Estimates, from a fitted model

Columns: ML-estimated highest phonon frequency [cm⁻¹]; ML-estimated shear modulus [GPa]; ML-estimated thermal conductivity [W/(m K)]
CuP2O4 (P42/mbc, No. 135) 1156 17.2 3.19
Ba5Ir2O10 681 41.4 1.45
LiAlBr4 458 6.0 0.83
CsAsOF4 904 9.1 0.94
Na2K2B2O5 1288 22.6 1.70
Ba2MnCrO6 758 60 2.17
Sr3Ta2ZnO9 843 64 2.32
Fe3As4H16C4S4 2561 9.6 2.56
Rb2CaCl4 243 9.6 1.41
Co2O 467 45.2 18.6
NaFeAgClO6 1013 21.6 1.62
Cs2SnF6 564 9.5 1.68
Ti(NiO2)2 739 75 6.1
Co3TeS3Br 417 29.1 2.73
TlEu2H3O 1035 22.2 1.85
Yb6Ti2O13 740 73 2.77